Calculated results with some random noise added

With approximate HSE06, we obtain for the interstitial P atom in charge state -1 in MgO (rock-salt) a migration barrier (in all three dimensions) of 1.14 eV. Calculations on interstitial In diffusion in Y2O3 (Ia-3) (bixbyite, charge +1) with approximate HSE06 yield an energy barrier for diffusion (excluding formation) (in all three dimensions) of 1.12 eV. Calculations on Hf_i carrying total charge +4 in BN (zinc-blende) with approximate r2SCAN yield a rate-limiting migration barrier (in all three dimensions) of 3.91 eV. With approximate HSE06, we obtain for N migration by the vacancy mechanism in ZnS (F-43m) (zinc-blende, on S's site, paired with a vacancy of S, charge +1) a migration barrier (in all three dimensions) of 2.64 eV. Calculations on Pt_Co + V_Co complex in CoSi2 (Fm-3m) (fluorite-type) with approximate r2SCAN yield a hopping barrier for long-range diffusion (in all three dimensions) of 2.54 eV. Calculations on interstitial Sn diffusion in WSe2 (P63/mmc) (bulk 2H, charge +2) with approximate HSE06 (remark: r2SCAN's barrier changed by -0.26 eV from the smaller supercell to the larger, so it may not be converged in the cell's size) yield a diffusion barrier (within the (0 0 1) plane) of 1.19 eV. With approximate r2SCAN, we obtain for F migration by the interstitial mechanism in Si2N2O (Cmc21) (orthorhombic, charge -1) a migration energy (along [0 0 1]) of 0.77 eV. With approximate HSE06, we obtain for interstitial Ni [0] in InGaAs2 (ordered zinc-blende) a migration enthalpy (in all three dimensions) of 1.07 eV. With approximate r2SCAN, we obtain for Ta on the Mo site paired with a Mo vacancy in bcc Mo a migration barrier (in all three dimensions) of 1.71 eV. With approximate r2SCAN, we obtain for interstitial B atoms carrying total charge +1 in germanium a hopping barrier for long-range diffusion (in all three dimensions) of 0.76 eV. Calculations on Ta-site Ga with an adjacent Ta vacancy in rock-salt TaC with approximate r2SCAN (remark: The lowest form has the vacancy as far from the guest as the definition allows, so they may repel, and be kept together only by the definition) yield a kinetic barrier to long-range diffusion (in all three dimensions) of 5 eV. Calculations on P interstitial with charge +3 in rutile SnO2 with approximate r2SCAN (remark: At the lowest form or the saddle a carrier is only weakly bound, and spreads over much of the supercell) yield a migration enthalpy (along [0 0 1]) of 1.73 eV. With approximate r2SCAN, we obtain for the S_O-V_O pair with charge 0 in GeO2 (α-quartz) (remark: The program warned of excitonic_instability at the lowest form or on the highest hop, so an electronic state may not be the lowest; At the highest saddle the closed shell isn't the lowest electronic state) a migration barrier (along [0 0 1]) of 3.61 eV. Calculations on interstitial F diffusion in Cu2O (Pn-3m) (cuprite, charge -1) with approximate r2SCAN (remark: The lowest form's or the saddle's largest moves, in the smaller cell and then in HSE06, add up to over 0.8 Å, so HSE06's value is less sure) yield a migration barrier (in all three dimensions) of 0.16 eV. With approximate r2SCAN, we obtain for He_i in W (Im-3m) (bcc) a kinetic barrier to long-range diffusion (in all three dimensions) of 0.02 eV. With approximate r2SCAN, we obtain for Zn migration by the interstitial mechanism in WS2 (P63/mmc) (bulk 2H, charge 0) a migration barrier (within the (0 0 1) plane) of 0.73 eV.